1. tetragonal Ti₂Fe₂V₂InGa (#115): ML-r2SCAN absorption of a small sphere in water (700 to 1350 nm) 4.45 μm²/μm³